Values estimated by a neural network for known or invented materials (not first-principles results)

ML-r²SCAN predicts that Au6Sn5Y3 in Pmmn has a Drude plasma frequency of 3.3 eV.